Calculated results with some random noise added

Task: estimate the approximate hybrid DFT (HSE06) result for the Si–C complex (Si<sub>Hf</sub>–C<sub>O</sub>) in monoclinic HfO<sub>2</sub> (P2<sub>1</sub>/c).
Answer: (2+/2−) CTL above the VBM 3.14 eV

Task: estimate the approximate hybrid DFT (HSE06) result for the vacancy–N complex (V<sub>Zn</sub>–N<sub>O</sub>) in indium gallium zinc oxide (InGaZnO<sub>4</sub>) (P2/m) (ordered alloy structure) (remark: N_O–v_Zn(+3) can rearrange into a lower defect; the host may rearrange around N_O–v_Zn(+3); N_O–v_Zn(+2) can rearrange into a lower defect; the host may rearrange around N_O–v_Zn(+2); N_O–v_Zn can rearrange into a lower defect).
Answer: (3+/2+) CTL above the VBM 1.42 eV

Q: What does approximate hybrid DFT (HSE06) give for the vacancy–N complex (V<sub>Al</sub>–N<sub>O</sub>) in α-Al<sub>2</sub>O<sub>3</sub> (R-3c) (remark: N_O–v_Al(+2) can rearrange into a lower defect; N_O–v_Al(+1) can rearrange into a lower defect; N_O–v_Al can rearrange into a lower defect)?
A: The (2+/+) CTL above the VBM is 1.83 eV.